Properties predicted by machine learning for materials that may not exist (not first-principles results).

| Crystal | Space group | Theory | Reflectivity for light of wavelength 550 nm [%] |
|---|---|---|---|
| Y$_{3}$Mg$_{12}$Sc$_{9}$Al$_{8}$Sn$_{4}$ | Pnma, #62 | ML-r²SCAN | 55.9 |